1. amorphous Si42La42Mg16 oxide: ML-DFT (r2SCAN) (remark: a learned potential made the glass) predicted bandgap with tail states 4.5 eV
2. amorphous Si77Al20Ta3 oxynitride with 35% N: ML-hybrid DFT (HSE06) (remark: a learned potential made the glass) predicted bandgap with tail states 4.3 eV
3. melt-quenched amorphous Y<sub>0.55</sub>Si<sub>0.45</sub>O<sub>1.276</sub>N<sub>0.299</sub>: ML-hybrid DFT (HSE06) (remark: a learned potential made the glass) predicted bandgap with tail states 4.6 eV
4. melt-quenched amorphous S<sub>20</sub>Ge<sub>26</sub>Ga<sub>7</sub>Te<sub>30</sub>Se<sub>17</sub>: ML-hybrid DFT (HSE06) (remark: a learned potential made the glass) predicted energy gap excluding band tails 1.7 eV
5. amorphous As36Si64: ML-r²SCAN+D3 (remark: a learned potential made the glass) predicted energy gap excluding band tails 1.7 eV
6. melt-quenched amorphous 40.8Al<sub>2</sub>O<sub>3</sub>-59.2SiO<sub>2</sub> (mol%): ML-hybrid DFT (HSE06) (remark: a learned potential made the glass) predicted bandgap with tail states 5.6 eV
7. amorphous Si72Sc28 oxynitride with 18% N: ML-DFT (r2SCAN) (remark: a learned potential made the glass) predicted bandgap with tail states 3.4 eV
8. amorphous Y38Al35S27 oxide: ML-DFT (r2SCAN) (remark: a learned potential made the glass) predicted bandgap with tail states 4.5 eV
9. melt-quenched amorphous 49.3Sc<sub>2</sub>O<sub>3</sub>-28.4MgO-22.4GeO<sub>2</sub> (mol%): ML-DFT (r2SCAN) (remark: a learned potential made the glass) predicted bandgap with tail states 3.9 eV
10. amorphous Si73Sc17Ta10 oxynitride with 5% N: ML-DFT (r2SCAN) (remark: a learned potential made the glass) predicted bandgap with tail states 3.7 eV
11. melt-quenched amorphous Sb<sub>23</sub>Ga<sub>8</sub>Te<sub>69</sub>: ML-r²SCAN+D3 (remark: a learned potential made the glass) predicted energy gap excluding band tails 0.9 eV
12. amorphous Ge27As24S49: ML-hybrid DFT (HSE06) (remark: a learned potential made the glass) predicted energy gap excluding band tails 2.3 eV
13. melt-quenched amorphous Ge<sub>14</sub>Sb<sub>13</sub>Te<sub>37</sub>Se<sub>36</sub>: ML-r²SCAN+D3 (remark: a learned potential made the glass) predicted energy gap excluding band tails 1.2 eV
14. melt-quenched amorphous 69.5Ga<sub>2</sub>O<sub>3</sub>-30.5MgO (mol%): ML-DFT (r2SCAN) (remark: a learned potential made the glass) predicted bandgap with tail states 3.2 eV
15. melt-quenched amorphous S<sub>9</sub>As<sub>13</sub>Se<sub>78</sub>: ML-hybrid DFT (HSE06) (remark: a learned potential made the glass) predicted energy gap excluding band tails 2.2 eV
16. melt-quenched amorphous Si<sub>0.84</sub>La<sub>0.16</sub>O<sub>1.42</sub>N<sub>0.333</sub>: ML-hybrid DFT (HSE06) (remark: a learned potential made the glass) predicted bandgap with tail states 4.7 eV
17. melt-quenched amorphous Ge<sub>21</sub>Te<sub>79</sub>: ML-r²SCAN+D3 (remark: a learned potential made the glass) predicted energy gap excluding band tails 0.9 eV
18. amorphous Ge18Si6Sb5S64Se7: ML-r²SCAN+D3 (remark: a learned potential made the glass) predicted energy gap excluding band tails 2.3 eV
19. melt-quenched amorphous Si<sub>0.86</sub>Ti<sub>0.1</sub>Sr<sub>0.04</sub>O<sub>1.307</sub>N<sub>0.436</sub>: ML-hybrid DFT (HSE06) (remark: a learned potential made the glass) predicted bandgap with tail states 3.3 eV
20. melt-quenched amorphous Ge<sub>0.55</sub>Mg<sub>0.45</sub>O<sub>1.089</sub>N<sub>0.307</sub>: ML-DFT (r2SCAN) (remark: a learned potential made the glass) predicted bandgap with tail states 2.8 eV
21. melt-quenched amorphous Si<sub>0.51</sub>Al<sub>0.49</sub>O<sub>0.877</sub>N<sub>0.585</sub>: ML-DFT (r2SCAN) (remark: a learned potential made the glass) predicted bandgap with tail states 3.4 eV
22. melt-quenched amorphous Ge<sub>38</sub>Si<sub>4</sub>Se<sub>58</sub>: ML-hybrid DFT (HSE06) (remark: a learned potential made the glass) predicted energy gap excluding band tails 2.1 eV
23. melt-quenched amorphous 40.7Al<sub>2</sub>O<sub>3</sub>-22Ta<sub>2</sub>O<sub>5</sub>-37.4GeO<sub>2</sub> (mol%): ML-DFT (r2SCAN) (remark: a learned potential made the glass) predicted bandgap with tail states 3.9 eV
24. melt-quenched amorphous As<sub>33</sub>Si<sub>5</sub>Se<sub>43</sub>Ga<sub>19</sub>: ML-r²SCAN+D3 (remark: a learned potential made the glass) predicted energy gap excluding band tails 1.6 eV
25. melt-quenched amorphous Si<sub>0.95</sub>La<sub>0.05</sub>O<sub>1.64</sub>N<sub>0.224</sub>: ML-hybrid DFT (HSE06) (remark: a learned potential made the glass) predicted bandgap with tail states 4.9 eV
26. melt-quenched amorphous As<sub>15</sub>Sb<sub>17</sub>S<sub>47</sub>Te<sub>21</sub>: ML-r²SCAN+D3 (remark: a learned potential made the glass) predicted energy gap excluding band tails 1.3 eV
27. melt-quenched amorphous Si<sub>14</sub>Ga<sub>5</sub>Se<sub>81</sub>: ML-hybrid DFT (HSE06) (remark: a learned potential made the glass) predicted energy gap excluding band tails 2.3 eV
28. amorphous Ge15S58Se27: ML-r²SCAN+D3 (remark: a learned potential made the glass) predicted energy gap excluding band tails 2.1 eV
29. melt-quenched amorphous Si<sub>0.55</sub>Al<sub>0.45</sub>O<sub>1.162</sub>N<sub>0.408</sub>: ML-hybrid DFT (HSE06) (remark: a learned potential made the glass) predicted bandgap with tail states 4.6 eV
30. melt-quenched amorphous 98SiO<sub>2</sub>-2Ta<sub>2</sub>O<sub>5</sub> (mol%): ML-DFT (r2SCAN) (remark: a learned potential made the glass) predicted bandgap with tail states 5.0 eV
31. melt-quenched amorphous 71.8TiO<sub>2</sub>-23.1La<sub>2</sub>O<sub>3</sub>-5.1Ta<sub>2</sub>O<sub>5</sub> (mol%): ML-DFT (r2SCAN) (remark: a learned potential made the glass) predicted bandgap with tail states 3.3 eV
32. melt-quenched amorphous As<sub>16</sub>Si<sub>5</sub>Te<sub>31</sub>Se<sub>48</sub>: ML-r²SCAN+D3 (remark: a learned potential made the glass) predicted energy gap excluding band tails 1.3 eV